# Approximate values from a learned model for known or invented materials (not first-principles results)

Calculations on Pm-3m VIr3(100) on Cc Cu2SiS3(010) with ML-r2SCAN+rVV10 with HSE06 band edges (remark: this method failed a lab check) yield an n-type barrier height of 1.35 eV.